These calculated values have been blurred a little, so none is exact

Task: estimate the approximate HSE06 result for the interstitial Sn atom carrying total charge +4 in β-Ga2O3 (remark: r2SCAN's barrier changed by +0.36 eV from the smaller supercell to the larger, so it may not be converged in the cell's size; In r2SCAN a form with the displaced host atom further from the guest, or the host further rearranged, lies up to 0.5 eV below the lowest compact form).
Answer: migration barrier (along [0 0 1]) 1 eV